Estimated by a model fitted to DFT

{"compound": "CoSi(111) with a PdCoO2(01-12) overlayer", "method": "ML-estimated r²SCAN+rVV10", "W_sep [J/m^2]": 2.38}
{"compound": "trigonal GeO2(10-10) with a VH2(110) overlayer", "method": "ML-estimated r²SCAN+rVV10", "remark": "this method failed a lab check: work of separation", "W_sep [J/m^2]": 2.7}
{"compound": "TaSi2(10-11) with a TiSi2(021) (Cmcm) overlayer", "method": "ML-estimated r²SCAN+rVV10", "W_sep [J/m^2]": 3.03}
{"compound": "Ba3TiS5(001) with an InAs(100) overlayer", "method": "ML-estimated r²SCAN+rVV10", "W_sep [J/m^2]": 0.88}